These calculated values have been blurred a little, so none is exact

| compound | system | method | E(+1/0) - E<sub>VBM</sub> [eV] |
|---|---|---|---|
| GaN | H in an interstitial position paired with substitutional Mn on the Ga site | approximate HSE | 0.93 |